Estimates, from a fitted model

Columns: ML-estimated hardness [GPa]; ML-estimated melting temperature T_m [K]
Er1 Fe1 Si4: 9.7 1502
P4/nmm NaCdTe: 0.83 976
O1 Zn2: 2.81 1158
HfRh2: 6.8 2124
Dy1 Hf1 Ti1: 1.74 1704
hexagonal B3 Fe7 Tb2 (P6/mmm): 10.4 1687
C4 Ho2 V1: 11.6 2233
Ti3.18Si0.82: 10.9 1982
Fe5 Ga2 Si1: 7.0 1334
ordered Cu3Sn1.5Ge0.5C2: 6.0 971
Ti2SiC MAX phase: 5.1 2340
La2.985Nd0.015Sc1.994Cr0.006Al3O12: 11.2 2167
tetragonal C1 Co1 Tb1 (P42/mmc): 7.9 1887
rhombohedral Tb2Te2.95S0.05 (R-3m): 2.05 1739
Bi31 Nb17: 2.12 1205
Cu1 O3 Ti1: 6.7 1680